None of the values below was calculated or measured; each is a machine-learned estimate of what the named method would yield. Some random noise has been added.

With the ML-predicted r2SCAN functional, the segregation energy (negative when the best interface site is more stable than a site inside the semiconductor) for one tin atom in place of a host Si atom in the interfacial region of Ta₂B/Si (110) (remark: an idealized interface) works out to -0.46 eV.
For the energy of segregation (dopant at the optimal interface site minus dopant in the semiconductor) of an interstitial sodium atom in the interfacial region of Au/SiGe (001) (remark: an idealized interface), ML-predicted r2SCAN yields -2.3 eV.
For the Ti₃Rh₅/Si (111) interface with a substitutional boron atom (remark: an idealized interface), ML-predicted r2SCAN gives the solute segregation energy (energy with the dopant at its preferred interface site less that with it in the semiconductor) as about -0.5 eV.
Method: ML-predicted r2SCAN; property: segregation energy (minimum dopant energy over interface sites minus its energy within the semiconductor); structure: the Ru_i defect at the junction of Sr (fcc) and Si (110) (remark: an idealized interface); value: about -2.4 eV.
At the ML-predicted r2SCAN level, the segregation energy for an extra chromium atom between lattice sites placed at the Ni₃B-on-Si (110) interface (remark: an idealized interface) is -2.20 eV.
When amorphous Y₂O₃ on SiGe (001) with substitutional gallium at the interface (remark: an idealized interface; a learned potential made the glass) is treated with ML-predicted r2SCAN, the minimum segregation energy (interface minus semiconductor interior, at the most favourable site) is -0.18 eV.
